Estimated by a model fitted to DFT

ML-predicted HSE06 hybrid DFT gives the N_C-S_Si complex in β-SiC a binding energy (positive if they attract) (between neutral defects) of 1.24 eV.
ML-estimated HSE06 hybrid DFT predicts that the Lu_Hf-Si_Hf complex in ferroelectric orthorhombic HfO2 (remark: shallow levels aren't counted) has a transition level above valence band (+2/+1) of 0.42 eV.
ML-HSE06 hybrid DFT gives the As_Ga-N_O complex in monoclinic Ga2O3 (remark: shallow levels aren't counted) a transition level above valence band (+1/-1) of 3.67 eV.
ML-predicted HSE06 hybrid DFT predicts that the Vac_In-Na_i complex in cubic In2O3 (remark: shallow levels aren't counted) has a transition level below conduction band (+1/-2) of 1.06 eV.
ML-predicted HSE06 hybrid DFT predicts that the C_As-Cl_i complex in GaAs has a binding energy (positive if they attract) (C_As(-1) + Cl_i(0) → C_As–Cl_i(-1)) of 0.45 eV.